# Machine-learning estimates for real and hypothetical materials

When Zr on Y's site in YSc3O6 (space group Ia-3) is calculated with ML-HSE06 hybrid DFT (remark: further charges may be stable), the (0/−) CTL above the VBM is 5.17 eV. We ran ML-r2SCAN meta-GGA on SmOF (space group R-3m) and found that its shear modulus is 65 GPa. We ran ML-HSE06 hybrid DFT on the (010) surface of Ge2Te2SO7 (space group C2/c) (from the bulk band edges) and found that its ionisation energy is 7.36 eV. We ran ML-r2SCAN+rVV10 on BaPbOTe (space group C2/m) and found that its shear modulus is 15.2 GPa. We ran ML-r2SCAN meta-GGA on RaBa(O2)2 (space group P21/m) and found that its hole effective mass is 2.99 m_0. When a ZnSiO3(100) [C2/c]/RbLaS2(0001) [R-3m] junction is calculated with ML-r2SCAN+rVV10 (remark: this method failed a lab check), the separation work is 0.99 J/m^2. We ran ML-r2SCAN meta-GGA on Mg5Ti12Al5Zn2 (space group Cmmm) and found that its E_f is -0.19 eV atom⁻¹. We ran ML-r2SCAN meta-GGA on InAlS3 (space group R3m) and found that its high-frequency relative permittivity is 5.82. When amorphous Te22Sn22Se56 is calculated with ML-r2SCAN with HSE06's shift (remark: a learned potential made the glass; this method failed a lab check), the estimated Tauc bandgap E_g is 0.86 eV. When a-In0.9Sn0.06Ga0.04O1.53 is calculated with ML-r2SCAN+rVV10 (remark: a learned potential made the glass), the density (d) is 6.83 g/cm3. When a-Te66S27P7 is calculated with ML-r2SCAN with HSE06's shift (remark: a learned potential made the glass; this method failed a lab check), the estimated Tauc bandgap E_g is 0.61 eV. When Fm-3m Ag(111) on R-3m CuRhO2(01-12) is calculated with ML-r2SCAN+rVV10 with HSE06 band edges (remark: this method failed a lab check), the electron Schottky barrier is 1.15 eV.